Wherever a method is named below, the value is a machine-learned estimate of what it would give, not a calculation or measurement. Some random noise has been added.

Based on ML-HSE06, the pair binding energy for Al substituting for B immediately neighbouring one Zr atom in an interstitial position in BAs (F-43m) (remark: all defects neutral) is estimated at about 0.4 eV.
The ML-HSE06 prediction for the defect binding energy (pair and separate parts all uncharged, positive means bound) of the 1NN complex of one Mn atom in place of a host Si atom with Pd occupying one Zr site in ZrSiO4 (I41/amd) is 1.6 eV.
The value we adopt for the ML-HSE06 pair binding energy (neutral charge states, negative if unbound) of a defect pair in Si2N2O with the Te_O substitutional defect next to the Cl-on-O substitution is 0.0 eV.
In the ML-HSE06 description of a single Ag atom replacing Mo and one Cr atom adsorbed on the sheet side by side in monolayer MoSe2, the pair binding strength (energy by which the neutral pair lies below its separate neutral constituents) is 2.8 eV.
Our ML-HSE06 estimate of the pair stabilization energy (energy saved by combining two neutral defects into a neutral complex) for zinc-blende InP containing a single Re atom replacing In and Ru at an interstitial site as nearest neighbours is 1.7 eV.
Checked the ML-HSE06 pair binding energy for H substituting for O and the Hf interstitial on neighbouring sites in rutile SnO2 (remark: all defects neutral) and got 0.6 eV.
Based on ML-HSE06, the pair stabilization energy (energy saved by combining two neutral defects into a neutral complex) for the Sb_O substitutional defect adjacent to Te on the O sublattice in SiO2 (P3221) is estimated at 0.3 eV.
The ML-HSE06 prediction for the pair stabilization energy (energy saved by combining two neutral defects into a neutral complex) of an extra Cl atom between lattice sites and Cr at a site normally held by Cu in adjacent positions in the Cu2O (Pn-3m) lattice is 2.3 eV.
In ML-HSE06, the pair binding energy associated with the 1NN complex of a single Fe interstitial with Na at an interstitial site in anatase TiO2 (remark: all defects neutral) is about 0.5 eV.
Modelling the As-on-O substitution next to Pt on the Y sublattice in Y2O3 (Ia-3) with ML-HSE06, one finds that the binding energy (cost of moving the two defects far apart, all species neutral) is about 2.43 eV.
Here the binding energy (separated minus paired, all defects neutral) for the first-neighbour pair formed by substitutional Se on the C site and the Mn interstitial in SiC (P63mc) is given by ML-HSE06 as 0.28 eV.
Next is ZrO2 (P21/c) containing an extra Fe atom between lattice sites and a vacancy on the Zr sublattice as nearest neighbours, where ML-HSE06 puts the binding energy (separated minus paired, all defects neutral) at 8.4 eV.
